ML-r2SCAN with HSE06's shift predicts that Ta<sub>2</sub>O<sub>5</sub>-BaO-Al<sub>2</sub>O<sub>3</sub>-Y<sub>2</sub>O<sub>3</sub> glass (29.1 mol% BaO, 13.7 mol% Al<sub>2</sub>O<sub>3</sub> and 13.7 mol% Y<sub>2</sub>O<sub>3</sub>, balance Ta<sub>2</sub>O<sub>5</sub>) (remark: a learned potential made the glass; this method failed a lab check) has a predicted optical band gap (Tauc) of 5.03 eV.

ML-r2SCAN with HSE06's shift gives B<sub>0.59</sub>Mg<sub>0.28</sub>Si<sub>0.13</sub>O<sub>x</sub>N<sub>y</sub> glass (N/(N+O) = 0.2) (remark: a learned potential made the glass; this method failed a lab check) a predicted optical band gap (Tauc) of 5.72 eV.

ML-r2SCAN with HSE06's shift gives amorphous Zr41S31P28 oxide (remark: a learned potential made the glass; this method failed a lab check) a predicted optical band gap (Tauc) of 5.52 eV.

ML-r2SCAN with HSE06's shift predicts that amorphous Ge39S4W57 (remark: a learned potential made the glass; this method failed a lab check) has a predicted optical band gap (Tauc) of 2.43 eV.

ML-r2SCAN with HSE06's shift gives Si<sub>0.55</sub>Zr<sub>0.18</sub>Al<sub>0.15</sub>Sr<sub>0.12</sub>O<sub>x</sub>N<sub>y</sub> glass (N/(N+O) = 0.44) (remark: a learned potential made the glass; this method failed a lab check) a predicted optical band gap (Tauc) of 3.88 eV.

ML-r2SCAN with HSE06's shift predicts that Te<sub>45</sub>S<sub>31</sub>Sb<sub>24</sub> glass (remark: a learned potential made the glass; this method failed a lab check) has a predicted optical band gap (Tauc) of 0.76 eV.

ML-r2SCAN with HSE06's shift predicts that ZrO<sub>2</sub>-Y<sub>2</sub>O<sub>3</sub>-HfO<sub>2</sub> glass (20.5 mol% Y<sub>2</sub>O<sub>3</sub> and 18.1 mol% HfO<sub>2</sub>, balance ZrO<sub>2</sub>) (remark: a learned potential made the glass; this method failed a lab check) has a predicted optical band gap (Tauc) of 5.23 eV.

ML-r2SCAN with HSE06's shift predicts that Al<sub>2</sub>O<sub>3</sub>-SiO<sub>2</sub>-Bi<sub>2</sub>O<sub>3</sub> glass (29.1 mol% SiO<sub>2</sub> and 14.5 mol% Bi<sub>2</sub>O<sub>3</sub>, balance Al<sub>2</sub>O<sub>3</sub>) (remark: a learned potential made the glass; this method failed a lab check) has a predicted optical band gap (Tauc) of 4.54 eV.

ML-r2SCAN with HSE06's shift gives La<sub>2</sub>O<sub>3</sub>-SiO<sub>2</sub>-HfO<sub>2</sub>-Ta<sub>2</sub>O<sub>5</sub> glass (25.4 mol% SiO<sub>2</sub>, 15.9 mol% HfO<sub>2</sub> and 1.6 mol% Ta<sub>2</sub>O<sub>5</sub>, balance La<sub>2</sub>O<sub>3</sub>) (remark: a learned potential made the glass; this method failed a lab check) a predicted optical band gap (Tauc) of 5.33 eV.

ML-r2SCAN with HSE06's shift gives TiO<sub>2</sub>-In<sub>2</sub>O<sub>3</sub>-Al<sub>2</sub>O<sub>3</sub>-Sc<sub>2</sub>O<sub>3</sub> glass (19.1 mol% In<sub>2</sub>O<sub>3</sub>, 14.2 mol% Al<sub>2</sub>O<sub>3</sub> and 8.5 mol% Sc<sub>2</sub>O<sub>3</sub>, balance TiO<sub>2</sub>) (remark: a learned potential made the glass; this method failed a lab check) a predicted optical band gap (Tauc) of 4.19 eV.

ML-r2SCAN with HSE06's shift predicts that amorphous Si74Al16Ni10 oxide (remark: a learned potential made the glass; this method failed a lab check) has a predicted optical band gap (Tauc) of 5.53 eV.

ML-r2SCAN with HSE06's shift predicts that amorphous As41Te39Se20 (remark: a learned potential made the glass; this method failed a lab check) has a predicted optical band gap (Tauc) of 0.87 eV.

ML-r2SCAN with HSE06's shift predicts that TiO<sub>2</sub>-HfO<sub>2</sub>-Ta<sub>2</sub>O<sub>5</sub> glass (36.9 mol% HfO<sub>2</sub> and 11.7 mol% Ta<sub>2</sub>O<sub>5</sub>, balance TiO<sub>2</sub>) (remark: a learned potential made the glass; this method failed a lab check) has a predicted optical band gap (Tauc) of 4.24 eV.

ML-r2SCAN with HSE06's shift predicts that amorphous B56Al24Zr20 oxynitride with 9% N (remark: a learned potential made the glass; this method failed a lab check) has a predicted optical band gap (Tauc) of 4.99 eV.

ML-r2SCAN with HSE06's shift gives Se<sub>39</sub>Te<sub>36</sub>Ta<sub>25</sub> glass (remark: a learned potential made the glass; this method failed a lab check) a predicted optical band gap (Tauc) of 1.29 eV.

ML-r2SCAN with HSE06's shift gives S<sub>42</sub>Ge<sub>40</sub>P<sub>11</sub>Sb<sub>7</sub> glass (remark: a learned potential made the glass; this method failed a lab check) a predicted optical band gap (Tauc) of 0.80 eV.

ML-r2SCAN with HSE06's shift gives Al<sub>0.81</sub>Bi<sub>0.19</sub>O<sub>1.5</sub> glass (remark: a learned potential made the glass; this method failed a lab check) a predicted optical band gap (Tauc) of 4.30 eV.

ML-r2SCAN with HSE06's shift predicts that amorphous Nb83Ba17 oxide (remark: a learned potential made the glass; this method failed a lab check) has a predicted optical band gap (Tauc) of 4.28 eV.

ML-r2SCAN with HSE06's shift gives Se<sub>80</sub>As<sub>13</sub>P<sub>4</sub>Ge<sub>3</sub> glass (remark: a learned potential made the glass; this method failed a lab check) a predicted optical band gap (Tauc) of 1.53 eV.

ML-r2SCAN with HSE06's shift gives amorphous Ge36Se44Te20 (remark: a learned potential made the glass; this method failed a lab check) a predicted optical band gap (Tauc) of 0.95 eV.

ML-r2SCAN with HSE06's shift predicts that Ge<sub>54</sub>S<sub>46</sub> glass (remark: a learned potential made the glass; this method failed a lab check) has a predicted optical band gap (Tauc) of 0.73 eV.

ML-r2SCAN with HSE06's shift gives ZrO<sub>2</sub>-doped WO<sub>3</sub> glass (21 mol% ZrO<sub>2</sub>) (remark: a learned potential made the glass; this method failed a lab check) a predicted optical band gap (Tauc) of 4.09 eV.

ML-r2SCAN with HSE06's shift gives SiO<sub>2</sub>-B<sub>2</sub>O<sub>3</sub>-CaO glass (15.9 mol% CaO and 13.6 mol% B<sub>2</sub>O<sub>3</sub>, balance SiO<sub>2</sub>) (remark: a learned potential made the glass; this method failed a lab check) a predicted optical band gap (Tauc) of 7.16 eV.

ML-r2SCAN with HSE06's shift predicts that SiO<sub>2</sub>-HfO<sub>2</sub>-ZrO<sub>2</sub>-La<sub>2</sub>O<sub>3</sub> glass (39.8 mol% HfO<sub>2</sub>, 11.5 mol% ZrO<sub>2</sub> and 4.7 mol% La<sub>2</sub>O<sub>3</sub>, balance SiO<sub>2</sub>) (remark: a learned potential made the glass; this method failed a lab check) has a predicted optical band gap (Tauc) of 5.79 eV.